These calculated values have been blurred a little, so none is exact.

Next is ZnSiAs2 (100) [I-42d] on an InGaN2 (100) [Pmc2_1] [wurtzite (11-20)] substrate, where approximate r2SCAN+rVV10 with HSE06 band edges puts the valence band offset (ZnSiAs2 relative to InGaN2) at 0.79 eV.
Question: For Fd-3m Ca2Ta2O7(100) on P63mc CdSe(11-20), what is the valence band offset (Ca2Ta2O7 relative to CdSe) in approximate r2SCAN+rVV10 with HSE06 band edges? Answer: about -1.87 eV.
The approximate r2SCAN+rVV10 with HSE06 band edges number for the valence band offset (Sr4As2O relative to NaF) of Sr4As2O (001) [I4/mmm] on a NaF (100) [Fm-3m] substrate is about 5.9 eV.
Method: approximate r2SCAN+rVV10 with HSE06 band edges; property: valence band offset (InGaAs2 relative to SnSe); structure: InGaAs2 (100) [P-4m2] [zincblende (110)] on a SnSe (100) [Pnma] substrate; value: 0.62 eV.
